Output of a DFT surrogate for known or invented materials.

Calculations on orthorhombic Bi3NbO7 in #63 with ML-HSE06 yield an electronic permittivity of 6.24.
Calculations on In2NiSnGe in P3 with ML-r2SCAN yield an energy of formation of -0.06 eV/atom.
Calculations on a (100) slab of orthorhombic K2Cu2Te5 in #63 with ML-r2SCAN yield an ionization energy of 4.23 eV.
With ML-r2SCAN, we obtain for BePd on CdS(0001) an interface energy of 0.52 J/m².
Calculations on cubic Sc4Au3Ge20 in #223 with ML-r2SCAN, quasi-harmonic to first order yield a mean linear thermal expansion at 300 K by r2SCAN of 13.5 10⁻⁶/K.
With ML-r2SCAN, we obtain for triclinic Be2Zn4GeSe5S3 in #1 (temperature: 300) a mean lattice thermal conductivity with one isotope of each element at 300 K by the Boltzmann equation in r2SCAN of 10.5 W/(m K).
With ML-r2SCAN+rVV10 with HSE06 band edges, we obtain for the Au (110)/ML PtS2 junction (remark: this method failed a lab check) an electron barrier of 0.84 eV.
With ML-r2SCAN, we obtain for the a-SiO2/a-HfO2 interface with UO_x interlayer (remark: a learned potential made the glass; this method failed a lab check; the HfO2 is largely crystalline) a threshold shift of -0.257 V.
Calculations on a (10-1) slab of monoclinic NdYSc2N4 in #5 with ML-r2SCAN (remark: 4f levels left out) yield an ionization energy of 3.29 eV.
With ML-r2SCAN, we obtain for K5Ti2SnPdF19 in C2 a mean electron mass of 36 m_e.
With ML-r2SCAN+rVV10, we obtain for monoclinic Ba9AcLaGa9N17 in #14 a shear modulus of 40.9 GPa.
With ML-r2SCAN, we obtain for monoclinic SrMnGeO5 in #15 a hole mass of 2.86 m_e.